crystal; space group; method; estimated E_gap [eV]
BaGeAs2O6; Pa-3; an ML model of an optimally tuned hybrid; 5.29
Cs4TlCa2BiO6; R3m, #160; ML-HSE06; 2.89
LiTaMoO6; R3, #146; ML-DD-r2SCANH with spin-orbit coupling; 4.74
Ag2ZnSiTe2Se2; R3, #146; ML-HSE06; 1.60
MgTi2O4; P21, #4; ML-HSE06; 1.97
YAgGe; P-6m2, #187; ML-HSE06; 0.00
K5OBrCl2; Immm; ML-HSE06; 2.36
Ni4KI3; P2/c, #13; ML-HSE06; 0.25
Ba6Hg2Sb5P9; C2/c, #15; ML-HSE06; 1.10
BaSr2(CO3)2F2; Cmcm, #63; ML-G0W0 with spin-orbit coupling; 8.39
La6HfZn3N7; P4/mmm, #123; ML-HSE06; 0.00
SbO(PO4); P-4m2; ML-DD-RSH-CAM with spin-orbit coupling; 6.72